formula; method; remark; work of adhesion Wad for rigid separation [J m⁻²]
a-HfSiO4 covered by Ti3In; ML-r²SCAN; a learned potential made the glass; 1.6
Pt3Hf on amorphous SiO2; ML-r²SCAN; a learned potential made the glass; 0.7
a-HfO2 covered by Tl3La; ML-r²SCAN; a learned potential made the glass; 1.8
a-ZrO2 covered by Ti; ML-r²SCAN; a learned potential made the glass; 4.9
HgV on amorphous Al2O3; ML-r²SCAN; a learned potential made the glass; 0.6
a-HfO2 covered by BiZr; ML-r²SCAN; a learned potential made the glass; 1.4
largely disordered RuSr on amorphous Al2O3 with 4.5 O/nm² between them; ML-r²SCAN; a learned potential made the glass; 2.7
a-HfO2 covered by crystalline Mo3AlC4; ML-r²SCAN; a learned potential made the glass; 2.0
In3Mo on amorphous HfO2; ML-r²SCAN; a learned potential made the glass; 0.5
a-ZrO2 covered by crystalline Ta3ZrN4, with 2 interfacial O atoms per nm²; ML-r²SCAN; a learned potential made the glass; 3.8
a-HfSiO4 covered by crystalline RuC, with 7 interfacial O atoms per nm²; ML-r²SCAN; a learned potential made the glass; 1.3
a-SiO2 covered by Sc3Os; ML-r²SCAN; a learned potential made the glass; 3.0